triclinic RuNa2Si2O7 in P-1, #2 | ML-r2SCAN | phonon free energy Fph(298 K) 59 meV atom⁻¹
orthorhombic Rh2Pt5Ru6In3La16 in Cccm, #66 | ML-r2SCAN | absorptive part of the interband relative permittivity at 1.25 eV 30.0
rhombohedral Sn2AgP in R-3m, #166 | ML-r2SCAN | crystallographic density Dx 6.88 g/cm³
trigonal Nb3SeBr7 in P3m1, #156 | ML-r2SCAN with spin–orbit coupling | SOC-induced valence-band spin splitting 9.23 meV
orthorhombic Y3RhNb12 in Pmmm, #47 | ML-r2SCAN | lowest plasmon energy ħω_pl 13.2 eV
49.2HfO2·31.8ZrO2·16.4ZnO·2.6Ta2O5 glass | ML-r2SCAN with HSE06's shift (remark: a learned potential made the glass; this method failed a lab check) | RI at 633 nm 2.119
rhombohedral ZrNCl in R-3m, #166 | ML-r2SCAN | electronic band gap at the r2SCAN level without SOC 2.08 eV
monoclinic Sb3Te2S8 in C2/m, #12 | ML-r2SCAN+rVV10 | worst-axis resistivity scaling figure of merit ρ0 × λ 448 ×10⁻¹⁶ Ω m²